## tetragonal BaPr2Sc2O7 [P42/mnm]
ML-DFT-r2SCAN results
m_e*: 1.04 m0

## LuY(BO3)2 [R-3]
ML-DFT-r2SCAN results
compression modulus: 152 GPa

## interface of In0.625Al0.375As0.625Sb0.375 with In0.25Al0.75As0.1875Sb0.8125, strained to In0.5Ga0.5Sb (001)
ML-HSE06 + SOC results
remark: this method failed a lab check
CBM of In0.25Al0.75As0.1875Sb0.8125 relative to In0.625Al0.375As0.625Sb0.375: 0.76 eV

## Pb(110)–InSe monolayer interface
ML-r2SCAN+rVV10 results
unrelaxed W_sep: 0.35 J/m2

## film of crystalline MoReC2 on amorphous ZrO2
ML-DFT-r2SCAN results
remark: a learned potential made the glass
rigid work of separation: 1.64 J/m2

## non-crystalline Ta2O5-TiO2-SrO (molar ratio 49.3:40.3:10.4)
ML-r2SCAN+rVV10 results
remark: a learned potential made the glass
energy of formation: -3.13 eV per atom

## Ge/Al0.5625Ga0.4375P on Ge(110)
ML-HSE06 + SOC results
remark: this method failed a lab check
VBM of Ge relative to Al0.5625Ga0.4375P: 1.29 eV

## TaTi2C [C2/m]
ML-DFT-r2SCAN results
electrical resistivity at 300 K: 46.1 μΩ-cm

## MgNbPd4 [C2/m], (001) surface
ML-DFT-r2SCAN results
E_vac − E_F: 4.30 eV

## Ba3Ga2N4 [Pnna]
ML-DFT-r2SCAN results
hole effective mass: 2.74 m0

## CuO2N3 [Cmcm], Cr on Cu's site
ML-r2SCAN+rVV10 with HSE06 band edges results
remark: further charges may be stable
E(0/-) - E_VBM: 2.67 eV

## non-crystalline HfN1.33
ML-r2SCAN+rVV10 results
remark: a learned potential made the glass
mass density: 10.70 g/cm³